Predictions of a model fitted to DFT for real and hypothetical materials (not calculations).

When the P3̄m1 NiTe₂(0001)/P4₂/mnm ZnSb₂O₆(100) interface, fit 2 is calculated with ML-r²SCAN+rVV10 (remark: this method failed a lab check), the work of separation W_sep is 0.50 J/m^2.